rhombohedral Mn3Pd2Ga2 [R-3m] was studied in ML-r2SCAN (remark: probably metallic, and in good metals electrons carry most of the heat), where its minimum lattice thermal conductivity equals 0.780 W/(m K).